{"formula": "Pr2AlO3N", "sg": "Immm", "xc": "ML-HSE", "ε∞": 5.23}
{"formula": "V2W3O14", "sg": "Cm", "xc": "ML-r²SCAN", "ε∞ (r2SCAN)": 5.29}
{"formula": "Cd3Se2S", "sg": "Cmc21", "xc": "ML-r²SCAN", "ε∞ (r2SCAN)": 6.07}
{"formula": "LaTiSi2O7", "sg": "C2", "xc": "ML-r2SCAN+U", "ε∞": 3.49}
{"formula": "BaLa3Cr3TiO12", "sg": "Pmmm", "xc": "ML-r2SCAN+U and HSE06", "ε∞": 5.22}
{"formula": "PbI2F8", "sg": "I-4", "xc": "ML-r²SCAN", "ε∞": 2.97}
{"formula": "K3Rb4Ti4Ag9O8F16", "sg": "P21/c", "xc": "ML-r²SCAN", "ε∞ (r2SCAN)": 3.46}
{"formula": "BaPtO3", "sg": "P-1", "xc": "ML-HSE", "ε∞": 4.51}
{"formula": "Gd24Ga8O47", "sg": "Pm", "xc": "ML-r²SCAN", "ε∞": 4.21}
{"formula": "LuAl3O6", "sg": "Pnma", "xc": "ML-PBEsol+U, on the structure from r2SCAN+U", "ε∞": 3.57}
{"formula": "FePb(YO3)2", "sg": "P-1", "xc": "ML-HSE", "ε∞": 4.73}
{"formula": "GaInSe3", "sg": "Cc", "xc": "ML-r2SCAN and r2SCAN+rVV10", "ε∞": 6.99}
{"formula": "RbZnO", "sg": "Immm", "xc": "ML-r2SCANh", "ε∞": 3.24}
{"formula": "Bi3MoO6", "sg": "R-3", "xc": "ML-r2SCAN+U and HSE06", "ε∞": 6.08}
{"formula": "Ba3Cr11MoO44", "sg": "P1", "xc": "ML-HSE", "ε∞": 3.33}
{"formula": "MnNiF5·2H2O", "sg": "Imma", "xc": "ML-r2SCAN+U and HSE06", "ε∞": 2.20}
{"formula": "Lu2Zn2O5", "sg": "C2/c", "xc": "ML-r2SCANh", "ε∞": 3.70}
{"formula": "Pb2Ta2O7", "sg": "Fd-3m", "xc": "ML-HSE", "ε∞": 5.77}
{"formula": "Sr2O2(O2)", "sg": "C2/m", "xc": "ML-r²SCAN", "ε∞ (r2SCAN)": 3.06}
{"formula": "Ca2ZnGe2S7", "sg": "P-421m", "xc": "ML-r²SCAN", "ε∞": 5.10}
{"formula": "ZnInGaTe3S", "sg": "P1", "xc": "ML-r2SCAN and r2SCAN+rVV10", "ε∞": 8.1}
{"formula": "InO3", "sg": "Imm2", "xc": "ML-HSE", "ε∞": 3.44}
{"formula": "RhSnS", "sg": "P21/c", "xc": "ML-r²SCAN", "ε∞": 24.0}
{"formula": "Mg4CdS5", "sg": "I-4", "xc": "ML-HSE", "ε∞": 4.00}
{"formula": "CaScLiS3", "sg": "P2/m", "xc": "ML-HSE", "ε∞": 5.42}
{"formula": "Bi2MgO4", "sg": "C2/m", "xc": "ML-r²SCAN", "ε∞": 4.99}
{"formula": "NF3·HF", "sg": "P-1", "xc": "ML-HSE", "ε∞": 1.86}
{"formula": "BiNaMo2H8", "sg": "P1", "xc": "ML-HSE", "ε∞": 7.10}
{"formula": "Cs2CdH4", "sg": "Pnma", "xc": "ML-HSE", "ε∞": 3.01}
{"formula": "Ag2ZnGeSe3S", "sg": "Cm", "xc": "ML-r2SCAN and r2SCAN+rVV10", "ε∞": 8.2}
{"formula": "Rb2BaNb2O7", "sg": "C2", "xc": "ML-r²SCAN", "ε∞": 4.13}
{"formula": "MgBe4CdHg4S10", "sg": "C2/m", "xc": "ML-r²SCAN", "ε∞ (r2SCAN)": 6.33}